Estimates from a network trained on simulations for real and hypothetical materials (not simulated directly)

| Compound | Theory | Remark | VBO (In$_{0.3125}$Ga$_{0.6875}$Sb relative to In$_{0.125}$Al$_{0.875}$Sb) [eV] |
|---|---|---|---|
| In0.3125Ga0.6875Sb/In0.125Al0.875Sb on InAs(001) | ML-HSE06 with spin–orbit coupling | this method failed a lab check | 0.4 |